Estimates, from a fitted model

Columns: ML-estimated formation enthalpy [eV/atom]; ML-estimated maximum zone-centre phonon frequency [cm^-1]; ML-estimated thermal conductivity λ [W/mK]; ML-estimated Young modulus [GPa]; ML-estimated melting point [kelvin]
Sr₂ZrMoO₆ | -3.09 793 3.7 200 2375
Li₁.₂Mg₀.₈ | -0.05 343 67 21 580
NaPb₂ | -0.19 135 20 23 654
Ta₅Ga₄ | -0.30 320 15 260 1964
CuHg₂ | -0.01 158 55 49 572
VAuO₄ | -1.41 899 5.3 56 902
NaAuO | -0.89 560 2.2 49 1026
NdAl₁₅C₉N₄ | -0.63 869 8 270 2145